Estimated by a model fitted to DFT

{"formula": "beta-gallium oxide", "case": "Hf-on-Ga substitution paired with interstitial vanadium", "xc": "estimated HSE06 hybrid DFT", "remark": "shallow levels aren't counted", "Ec − ε(2+/+) [eV]": 0.7}
{"formula": "bixbyite Sc2O3", "case": "S substituting for O paired with substitutional C on the Sc site at nearest-neighbour distance", "xc": "ML-predicted HSE06", "binding energy (positive if they attract) (C_Sc(-3) + S_O(0) → C_Sc–S_O(-3)) [eV]": 2.09}
{"formula": "α-quartz SiO2", "case": "Se on the O sublattice directly beside a single Sn atom replacing Si", "xc": "ML-predicted HSE06", "binding energy of the pair in charge state 0 [eV]": 0.57}
{"formula": "wurtzite GaN", "case": "empty N lattice site directly beside the Te_N substitutional defect", "xc": "ML-estimated HSE06", "remark": "shallow levels aren't counted", "E_C − ε(+3/+2) [eV]": 3.17}
{"formula": "litharge-type SnO", "case": "complex of substitutional sodium on the tin sublattice and an extra, interstitial carbon atom", "xc": "ML-HSE06", "binding energy evaluated at mid-gap [eV]": 1.06}
{"formula": "rutile TiO2", "case": "P_Ti–V_Ti complex in charge state -3", "xc": "ML-estimated HSE06", "diffusion barrier [eV]": 2.01}
{"formula": "germanium", "case": "Al_Ge-Be_Ge pair", "xc": "surrogate HSE06", "complex binding energy for total charge -3 [eV]": -0.87}
{"formula": "crystalline InGaZnO4, with Ga and Zn ordered in rows", "case": "complex of the Te_O substitutional defect and one Al atom in place of a host Ga atom at nearest-neighbour separation", "xc": "estimated HSE06", "neutral complex dissociation energy [eV]": 0.04}
{"formula": "α-Al2O3", "case": "carbon atom at an interstitial site beside substitutional hafnium on the aluminum sublattice", "xc": "ML-HSE06", "remark": "shallow levels aren't counted", "energy of the +5/+3 transition above the valence band top [eV]": 1.53}
{"formula": "3C-SiC", "sg": "F-43m", "case": "one Ge atom in place of a host Si atom and a single H interstitial side by side", "xc": "ML-estimated HSE06", "binding energy for E_F pinned at the valence band's top [eV]": 0.13}
{"formula": "hafnon, HfSiO4", "case": "nearest-neighbour pair of a single Re atom replacing Hf and an interstitial Na atom", "xc": "ML-HSE06", "complex binding energy, Re_Hf(0) + Na_i(+1) → Re_Hf–Na_i(+1) [eV]": 0.41}
{"formula": "diamond cubic Si", "case": "single Te atom replacing Si and Ag at a site normally held by Si side by side", "xc": "ML-estimated HSE06", "remark": "shallow levels aren't counted", "location of ε(+1/0) above the valence band edge [eV]": 0.41}
{"formula": "zinc-blende ZnSe", "case": "mobile interstitial Pt carrying total charge +2", "xc": "ML-r2SCAN", "kinetic barrier to long-range diffusion [eV]": 0.75}
{"formula": "BAs", "sg": "F-43m", "case": "interstitial Mn diffusion, zinc-blende, charge +1", "xc": "estimated r2SCAN", "migration energy [eV]": 1.32}
{"formula": "rhombohedral LaAlO3", "sg": "R-3c", "case": "Sb on La's site next to interstitial C", "xc": "ML-HSE06", "stabilization energy of the pair in Sb_La(0) + C_i(-1) → Sb_La–C_i(-1) [eV]": 1.69}
{"formula": "zinc-blende SiGe", "sg": "F-43m", "case": "F on Ge's site next to Ru on Si's site, an ordered alloy", "xc": "estimated HSE06", "binding energy for F_Ge(+1) + Ru_Si(+1) → F_Ge–Ru_Si(+2) [eV]": 1.11}
{"formula": "HfO2", "sg": "Pca21", "case": "Sc_Hf-N_i complex", "xc": "ML-predicted HSE06", "binding energy of the complex formed via Sc_Hf(0) + N_i(+3) → Sc_Hf–N_i(+3) [eV]": 1.2}
{"formula": "sinoite (Si2N2O)", "case": "fluorine atom at an interstitial site beside substitutional cadmium on the silicon sublattice", "xc": "ML-HSE06", "remark": "shallow levels aren't counted", "transition level above valence band (0/-1) [eV]": 1.16}
{"formula": "NiSi", "sg": "Pnma", "case": "F(i), orthorhombic", "xc": "ML-estimated r2SCAN", "hopping barrier for long-range diffusion [eV]": 0.55}
{"formula": "zinc-blende InP", "case": "Cr_i with charge +2", "xc": "ML-r2SCAN", "rate-limiting migration barrier [eV]": 0.97}
{"formula": "bixbyite Y2O3", "case": "F_O-Ta_Y complex", "xc": "ML-predicted HSE06", "remark": "shallow levels aren't counted", "transition level above valence band (-1/-2) [eV]": 5.53}
{"formula": "cubic GaAs", "case": "extra Mn atom between lattice sites next to N at a site normally held by As", "xc": "ML-predicted HSE06", "remark": "shallow levels aren't counted", "CBM-referenced depth of ε(+1/0) [eV]": 0.47}
{"formula": "fluorite CaF2", "case": "nearest-neighbor pair of a Ca atom at an interstitial site and a Ti atom occupying a Ca site", "xc": "ML-HSE06", "pair binding energy at total charge +3 [eV]": -0.46}
{"formula": "bulk hexagonal BN", "case": "one Y atom in place of a host B atom immediately neighbouring one F atom in place of a host N atom", "xc": "surrogate HSE06", "remark": "shallow levels aren't counted", "position of the 0/-1 level above the VBM [eV]": 4.72}